a-Al$_{2}$O$_{3}$ covered by Hf$_{3}$Tl by ML-r2SCAN (remark: a learned potential made the glass) → work of adhesion W$_{ad}$ for rigid separation 1.95 J m-2
Be$_{5}$Au/AlGaN$_{2}$(000$\bar{1}$) interface by ML-r2SCAN → energy per unit interface area -0.80 J m-2
GeNbTe$_{6}$ [C2/m], neutral Ge vacancy, Ge-rich chemical potentials by ML-r2SCAN+rVV10 → formation enthalpy 0.95 eV
CuGa$_{2}$RhS$_{5}$ [Pm] by ML-r2SCAN+rVV10 → electron effective mass 0.71 m_e
(0001)-oriented Ca$_{2}$SnS surface [R$\bar{3}$m] by ML-r2SCAN+rVV10 → work function Φ 3.66 eV
(100)-oriented Ra$_{2}$Ag$_{3}$VSe$_{6}$ surface [C2/c], from the bulk band edges by ML-r2SCAN → ionisation energy 4.69 eV
In0.125Al0.875As/Si0.0625Ge0.875Sn0.0625 on GaAs(001) by ML-HSE06 + spin-orbit coupling (remark: this method failed a lab check) → CBO (Si$_{0.0625}$Ge$_{0.875}$Sn$_{0.0625}$ relative to In$_{0.125}$Al$_{0.875}$As) -0.10 eV
LuZrGe [Pnma], (101) surface by ML-RPBE → E$_{ad}$ of C using RPBE 1.09 eV
Pd$_{2}$Cu$_{5}$Au [I4/mmm] by ML-r2SCAN → formation enthalpy -0.10 eV per atom
(11$\bar{1}$)-oriented ZrMoO$_{4}$ surface [P2/c], from the bulk band edges by ML-r2SCAN+U → ionisation energy 5.47 eV
AcMgIO$_{6}$ [P312] by ML-r2SCAN → hole eff. mass 5.2 m_e
Sr2Zr6Ti4O23 [C2/c] by ML-r2SCAN+rVV10 → formation enthalpy -3.48 eV per atom